Estimates for ideal, clean interfaces

estimated r²SCAN+rVV10 run on P42/mnm MgH2(110) on R3c Ag3AsSe3(11-20) finished: interfacial work of separation = 0.62 J/m^2
estimated r²SCAN+rVV10 run on rhombohedral Zr3O (10-11) on trigonal Co2AlSi2 (01-11) finished: interfacial work of separation = 3.22 J/m^2
estimated r²SCAN+rVV10 run on cubic AcH2 (110) on β-Ta2N (11-2-1) finished: interfacial work of separation = 1.58 J/m^2
estimated r²SCAN+rVV10 run on trigonal Ag2BaS2 (0001) on cubic CeO2 (111) finished: interfacial work of separation = 0.63 J/m^2
estimated r²SCAN+rVV10 run on orthorhombic Pt3Ge2 (001) on orthorhombic TiSi (001) finished: interfacial work of separation = 2.49 J/m^2
estimated r²SCAN+rVV10 run on rhombohedral BaTiO3 (11-20) on cubic SrF2 (110) finished: interfacial work of separation = 0.91 J/m^2
estimated r²SCAN+rVV10 run on R-3m Y2C(10-14) on R-3c LaAlO3(11-20) (remark: this method failed a lab check: work of separation) finished: interfacial work of separation = 1.68 J/m^2
estimated r²SCAN+rVV10 run on Pm-3m PrCd(111) on P6222 NbSi2(10-11) finished: interfacial work of separation = 2.73 J/m^2
estimated r²SCAN+rVV10 run on Re(0001) on VN(110) (rock salt structure) (remark: this method has passed no lab check, and failed one on pairs that react) finished: interfacial work of separation = 3.94 J/m^2
estimated r²SCAN+rVV10 run on ZrSi2-type HfGe2 (021) on hexagonal Zr5Al3C (10-10) finished: interfacial work of separation = 2.78 J/m^2
estimated r²SCAN+rVV10 run on hexagonal MoSe2 (0001) on rhombohedral MgCO3 (10-14) finished: interfacial work of separation = 0.29 J/m^2
estimated r²SCAN+rVV10 run on P42/mnm GeO2(100) on Pnma BiF3(100) finished: interfacial work of separation = 0.87 J/m^2
estimated r²SCAN+rVV10 run on orthorhombic PtGe (101) on trigonal TiS2 (0001) (remark: this method failed a lab check: work of separation) finished: interfacial work of separation = 0.85 J/m^2
estimated r²SCAN+rVV10 run on hexagonal PtSn (10-10) on L10 MnPt (110) finished: interfacial work of separation = 2.38 J/m^2
estimated r²SCAN+rVV10 run on hexagonal Ho (10-10) on cubic SrTiO3 (100) (remark: this method failed a lab check: work of separation) finished: interfacial work of separation = 2.7 J/m^2
estimated r²SCAN+rVV10 run on cubic NaBr (100) on tetragonal ZrO2 (100) finished: interfacial work of separation = 0.6 J/m^2
estimated r²SCAN+rVV10 run on Pnma BaCeO3(001) on Fm-3m HfO2(110) finished: interfacial work of separation = 2.35 J/m^2
estimated r²SCAN+rVV10 run on La(111) on TiO2(101) (rutile structure) (remark: this method failed a lab check: a work of adhesion's change between two substrates) finished: interfacial work of separation = 2.17 J/m^2
estimated r²SCAN+rVV10 run on cubic SrTl (110) on trigonal Ce2N2Se (01-11) (remark: this method failed a lab check: work of separation) finished: interfacial work of separation = 1.1 J/m^2
estimated r²SCAN+rVV10 run on I4/mmm OsAl2(001) on R-3m SmSI(0001) finished: interfacial work of separation = 0.42 J/m^2
estimated r²SCAN+rVV10 run on hexagonal Ta2GaC (0001) on orthorhombic Cr3C2 (001) finished: interfacial work of separation = 5.34 J/m^2
estimated r²SCAN+rVV10 run on Pm-3m LaZn(111) on Pm-3m TbHg(110) finished: interfacial work of separation = 1.98 J/m^2
estimated r²SCAN+rVV10 run on R-3m Ti5Al2C3(0001) on F-43m CdS(111)A (remark: this method failed a lab check: work of separation) finished: interfacial work of separation = 3.5 J/m^2
estimated r²SCAN+rVV10 run on Cmcm CaAg(111) on C2/m Ni3Sn4(001) finished: interfacial work of separation = 1.79 J/m^2
estimated r²SCAN+rVV10 run on Bi(0001) on S-ended Ti2SC(0001) (211 MAX structure) (remark: this method has passed no lab check, and failed one on pairs that react) finished: interfacial work of separation = 0.65 J/m^2
estimated r²SCAN+rVV10 run on rhombohedral Ti8C5 (0001) on trigonal SrSb2O6 (11-20) (remark: this method failed a lab check: work of separation) finished: interfacial work of separation = 5.2 J/m^2
estimated r²SCAN+rVV10 run on β-Ta2N (10-10) on cubic TaIr3 (111) finished: interfacial work of separation = 4.92 J/m^2
estimated r²SCAN+rVV10 run on 2H-AgAlO2 (10-10) on hexagonal InGaO3 (11-20) finished: interfacial work of separation = 0.71 J/m^2
estimated r²SCAN+rVV10 run on P-31c Ti6O(0001) on Fd-3m HfMo2(111) finished: interfacial work of separation = 5.83 J/m^2
estimated r²SCAN+rVV10 run on hexagonal V2AlC (0001) on PbFCl-type CaHBr (001) (remark: this method failed a lab check: work of separation) finished: interfacial work of separation = 0.43 J/m^2
estimated r²SCAN+rVV10 run on trigonal Sb2Te (0001) on rhombohedral KSmS2 (0001) (remark: this method failed a lab check: work of separation) finished: interfacial work of separation = 0.21 J/m^2
estimated r²SCAN+rVV10 run on Pm-3m YB6(111) on Pm-3m RuAl(100) finished: interfacial work of separation = 4.32 J/m^2